# Learned estimates of DFT results for materials that may not exist

- MnCu<sub>3</sub>Sb<sub>12</sub> (space group R-3): ML-r2SCAN meta-GGA bare plasma frequency ω<sub>pl</sub> 3.4 eV
- Rh<sub>7</sub>Co (space group Immm), (Co_Rh + Rh_Co) defect complex, charge: 0: ML-r2SCAN meta-GGA antisite pair formation energy (nearby sites) -0.1 eV